Estimates, from a fitted model

# ML-estimated melting point [K]; ML-estimated bulk modulus K [gigapascals]; ML-estimated Young modulus [GPa]; ML-estimated formation enthalpy [eV/atom]; ML-estimated Debye temperature [K]
SnSiS₃: 942, 20.5, 35, -0.68, 225
Ce2PI3: 1324, 26.1, 35, -1.74, 154
cesium calcium selenide (Cs₆CaSe₄): 1049, 16.1, 18, -1.48, 122
SbAuCl₆: 375, 10.4, 13, -0.67, 122
thallic chloride (TlCl₃): 437, 12.9, 16, -0.82, 123
Nd26Ni8Al9: 986, 48.5, 53, -0.36, 188
tetragonal aluminum copper mercury selenide (AlCuHg₂Se₄) (#82): 1180, 57, 54, -0.49, 187
indium selenochloride (InSeCl): 914, 23.7, 32, -0.96, 168
hexagonal cerium diphosphide (CeP₂) (#191): 1785, 78, 120, -1.23, 345
zirconium carbide (ZrC₂): 2803, 193, 280, -0.48, 640
potassium magnesium tin antimonide (K₁₀Mg₉Sn₂Sb₁₂): 1039, 24.2, 33, -0.55, 206
sodium tin iodide (NaSn₃I₁₃): 451, 9.4, 13, -0.50, 101
barium strontium silver antimonide (Ba₀.₉₉₉₉Sr₀.₀₁₀₁AgSb): 1342, 42.8, 71, -0.81, 220
potassium mercury iodide (K₄HgI₆): 682, 11.1, 14, -1.31, 103
VH2N: 1137, 93, 180, -0.44, 655
titanium hafnium nitride (Ti₀.₅Hf₀.₅N): 3216, 272, 430, -1.87, 570